Machine-learning estimates, not calculations

Pt₃Sn(111)/Li₂O(110) stack
functional: ML-predicted r²SCAN+rVV10
remark: this method failed a lab check: a work of adhesion's change between two substrates
work of separation: 1.17 J/m2

tetragonal TaRu(101) on cubic TiRe(100)
functional: ML-predicted r²SCAN+rVV10
work of separation: 5.9 J/m2

hexagonal PrBr₃(101̄0) on monoclinic BaO₂H₂(001)
functional: ML-predicted r²SCAN+rVV10
work of separation: 0.42 J/m2

cubic Pt(100) on cubic Sc₃InN(111)
functional: ML-predicted r²SCAN+rVV10
work of separation: 5.81 J/m2

hexagonal Hf₅Al₃N(101̄0) on hexagonal WS₂(0001)
functional: ML-predicted r²SCAN+rVV10
remark: this method failed a lab check: work of separation
work of separation: 0.73 J/m2

tetragonal BaNb₄O₆(001) on tetragonal TiAl(101)
functional: ML-predicted r²SCAN+rVV10
work of separation: 1.8 J/m2

trigonal HfTe₂(0001) on rhombohedral RbTmO₂(101̄4)
functional: ML-predicted r²SCAN+rVV10
remark: this method failed a lab check: work of separation
work of separation: 0.39 J/m2

cubic YB₁₂(111) on hexagonal SrPd₅(0001)
functional: ML-predicted r²SCAN+rVV10
work of separation: 4.62 J/m2

Pnma LaFeO3(100) on Pnnm OsSb2(110)
functional: ML-predicted r²SCAN+rVV10
work of separation: 0.68 J/m2

tetragonal YSi₂(101) on orthorhombic VB(010)
functional: ML-predicted r²SCAN+rVV10
work of separation: 3.96 J/m2

R-3c Ni3C(01-12) on R-3c Al2O3(01-12)
functional: ML-predicted r²SCAN+rVV10
remark: this method failed a lab check: work of separation
work of separation: 1.92 J/m2

Fm-3m ZrC(100) on Fm-3m Co2MnSn(100)
functional: ML-predicted r²SCAN+rVV10
work of separation: 3.47 J/m2